monoclinic Ba6 Bi1 P3 (P21/m, no. 11) by ML-r2SCAN+rVV10 -> enthalpy of formation -1.21 eV/atom